formula, space group, system, theory, ionization energy [eV]
RbNaCeTe3, P21/m, (10-1) surface, ML-r2SCAN, 4.27
LaAuO3 (010), Pnma, -, ML-r2SCAN, 5.77
In2Si2O7 (11-1), C2/c, -, ML-r2SCAN+rVV10, 7.72
LiCaSb, P4/nmm, (001) surface, ML-r2SCAN, 2.93
Cs2Se2S (110), Cmc21, -, ML-r2SCAN+rVV10, 3.82
Ag2Ta4O11 (11-1), C2/c, -, ML-r2SCAN, 6.63
Cd2SiTe4 (110), Pc, -, ML-r2SCAN+rVV10, 5.40
NaIrO2, P63/mmc, (10-11) surface, ML-r2SCAN+rVV10, 3.55